| compound | symmetry | method | Δn(589 nm) |
|---|---|---|---|
| KInS4 | C2/c | ML-r²SCAN+rVV10 shifted to the HSE06 gap | 0.3 |
| Rb8As2Se | Immm | ML-r²SCAN+rVV10 shifted to the HSE06 gap | 0.3 |
| Sr2HoTaO6 | I4/m | ML-r²SCAN shifted to the HSE06 gap | 0.011 |
| KScSe4 | P4/nbm | ML-r²SCAN+rVV10 shifted to the HSE06 gap | 1.2 |
| Ba2(O2)F5 | Cmmm | ML-r²SCAN shifted to the HSE06 gap | 1.1 |
| Hg2OTe | I-42d | ML-r²SCAN shifted to the HSE06 gap | 0.3 |
| AlInFe7O12 | P-3 | ML-r²SCAN+U shifted to the HSE06 gap | 0.4 |
| Ce2PuN4 | Pbam | ML-r²SCAN shifted to the HSE06 gap | 0.4 |